Output of a DFT surrogate for real and hypothetical materials (not first-principles results):

ML-r2SCAN+U gives Sb12AlO20 [I222] a net moment of 0.004 μB/atom.